Estimated by a model fitted to DFT

h-BN, F_i defect and Mg occupying one B site on neighbouring sites / estimated HSE06 / complex binding energy for total charge +2 1.29 eV